Estimated by a model fitted to DFT

{"formula": "molybdenum mononitride (101̄0)/Ti₃AlC(100)", "xc": "ML-r2SCAN+rVV10", "W_sep [J/m^2]": 4.4}